{"compound": "Pt6NiCr", "space_group": "Pmmm, no. 47", "method": "ML-r2SCAN", "elastic constant (C11) [GPa]": 337}